orthorhombic Pb3CdV4F16 (lead cadmium vanadium fluoride) (Cmm2, orthorhombic) was studied in ML-r²SCAN+U, where its shear elastic modulus equals 23 GPa.
Within ML-r²SCAN and r²SCAN+rVV10, monoclinic Ca3Si2As4 (C2/c, monoclinic) is found to have a static relative permittivity of 15.
monoclinic Hf-Ni-Au compound Hf2Ni3Au (Cm, monoclinic) was studied in ML-r²SCAN, where its free-carrier plasma frequency equals 3.5 eV.
The (10-1) surface of K4CdP2 (R-3m) was studied in ML-r²SCAN+rVV10, where its ionization potential equals 2.5 eV.
Within ML-r²SCAN+U, triclinic CoMg3Li5Sb2O11 (P1, triclinic) is found to have a static relative permittivity of 12.
Within ML-r²SCAN+rVV10, HgInS (P42/mbc) is found to have a formation energy from the elements of -0.3 eV per atom.
Within ML-r²SCAN, orthorhombic HoSeF (Pnma, orthorhombic) is found to have an average electron effective mass of 1.1 m0.
Within ML-r²SCAN, a dilute Si solute in Au (Fm-3m) is found to have an enthalpy of solution from the pure element of 1.0 eV.
MnPtAlB2 (Amm2) was studied in ML-r²SCAN, where its formation energy from the elements equals -0.4 eV per atom.
orthorhombic ZnMgGeO4 (Pnma, orthorhombic) was studied in ML-r²SCAN, where its clamped-ion dielectric permittivity ε(∞) equals 3.3.
The (0001) surface of SrSc(BO3)2 (R-3) was studied in ML-r²SCAN, where its E_surf equals 0.8 J/m^2.
amorphous Zn0.59Ge0.3Y0.11Ox was studied in ML-r²SCAN (remark: a learned potential made the glass), where its static dielectric constant equals 12.